Surrogate-model predictions for materials that may not exist:

compound	functional	remark	ΔE$_{f}$ [eV/atom]
amorphous Si$_{32}$C$_{53}$H$_{15}$ (ρ = 2.117 g/cm³)	ML-r2SCAN+rVV10	a learned potential made the glass	0.34
amorphous Zn47Ga25Mg20Si8 oxide	ML-r2SCAN+rVV10	a learned potential made the glass	-2.08
amorphous 48ZrO$_{2}$-35.1CaO-17Ta$_{2}$O$_{5}$ (mol%)	ML-r2SCAN+rVV10	a learned potential made the glass	-3.41
amorphous 68.1ZrO$_{2}$-18.8HfO$_{2}$-4.7Lu$_{2}$O$_{3}$-8.4TiO$_{2}$ (mol%)	ML-r2SCAN+rVV10	a learned potential made the glass	-3.67
amorphous Zr$_{47}$B$_{31}$Ta$_{13}$W$_{9}$	ML-r2SCAN	a learned potential made the glass	-0.16
amorphous 52.7Nb$_{2}$O$_{5}$-35.1ZrO$_{2}$-12.2MgO (mol%)	ML-r2SCAN+rVV10	a learned potential made the glass	-3.03
amorphous Ag$_{7}$Se$_{93}$	ML-r2SCAN+rVV10	a learned potential made the glass	0.10
amorphous 36.1Al$_{2}$O$_{3}$-42.2GeO$_{2}$-21.8ZrO$_{2}$ (mol%)	ML-r2SCAN+rVV10	a learned potential made the glass	-2.78
amorphous Si65Mg29Ti6 oxide	ML-r2SCAN+rVV10	a learned potential made the glass	-2.98
amorphous 81HfO$_{2}$-16.1Al$_{2}$O$_{3}$-3Bi$_{2}$O$_{3}$ (mol%)	ML-r2SCAN+rVV10	a learned potential made the glass	-3.52
amorphous Ge41In16Te43	ML-r2SCAN+rVV10	a learned potential made the glass	-0.02
amorphous Co$_{47}$B$_{43}$Zr$_{10}$	ML-r2SCAN	a learned potential made the glass	-0.18
amorphous Zn84Ga6Ba5Ag5 oxide	ML-r2SCAN+rVV10	a learned potential made the glass	-1.60
amorphous Si$_{19}$B$_{6}$C$_{48}$N$_{27}$ (ρ = 2.898 g/cm³)	ML-r2SCAN+rVV10	a learned potential made the glass	-0.14
amorphous C$_{52}$Ba$_{27}$N$_{14}$Si$_{7}$ (ρ = 2.987 g/cm³)	ML-r2SCAN+rVV10	a learned potential made the glass	-0.31
amorphous Ti79Mg16W5 oxide	ML-r2SCAN+rVV10	a learned potential made the glass	-3.20
amorphous Ag32Si35Te33	ML-r2SCAN+rVV10	a learned potential made the glass	0.12
amorphous P46Si31Al23 oxide	ML-r2SCAN+rVV10	a learned potential made the glass	-2.72
amorphous P$_{32}$S$_{39}$Te$_{29}$	ML-r2SCAN+rVV10	a learned potential made the glass	0.00
amorphous Si73Al16B8Zr3 oxide	ML-r2SCAN+rVV10	a learned potential made the glass	-2.97
amorphous Bi$_{27}$In$_{24}$Te$_{49}$	ML-r2SCAN+rVV10	a learned potential made the glass	-0.18
amorphous Ge$_{31}$Ga$_{38}$Se$_{31}$	ML-r2SCAN+rVV10	a learned potential made the glass	-0.23
amorphous Si76Y10B8Mg6 oxynitride with 20% N	ML-r2SCAN+rVV10	a learned potential made the glass	-2.58
amorphous 69.3SiO$_{2}$-25.5B$_{2}$O$_{3}$-5.2P$_{2}$O$_{5}$ (mol%)	ML-r2SCAN+rVV10	a learned potential made the glass	-2.75